Approximate values from a learned model for real and hypothetical materials:

ML-r2SCAN+U and HSE06 run on FeGdO₄ (I4₁22) finished: largest shear d = 2.4 pC/N
ML-r2SCAN+rVV10 and r2SCAN run on Mg₂GeSiAs₄ (I4̄) finished: largest shear d = 4 pC/N
ML-r2SCAN+rVV10 and r2SCAN run on CdSBiP (Cc) finished: largest shear d = 33 pC/N
ML-r2SCAN run on BaBr2F8 (I-4) finished: largest shear d = 44 pC/N
ML-r2SCAN run on Ba4Mg3F14 (P-62m) finished: largest shear d = 15 pC/N
ML-r2SCAN run on Ga2SbAs (I-42d) finished: largest shear d = 5 pC/N
ML-r2SCAN+rVV10 and r2SCAN run on VAg₃Se₄ (P4̄3m) finished: largest shear d = 23 pC/N
ML-r2SCAN run on CoSi₃P₂ (P1) finished: largest shear d = 1.3 pC/N
ML-r2SCAN run on half-Heusler NiTmSb finished: largest shear d = 6 pC/N
ML-r2SCAN run on SnBeN₂ (Pna2₁) finished: largest shear d = 5 pC/N
ML-r2SCAN+rVV10 and r2SCAN run on In₃ZnSbTe₄ (P1) finished: largest shear d = 5 pC/N
ML-r2SCAN run on La3Al5HfO14 (P321) finished: largest shear d = 8 pC/N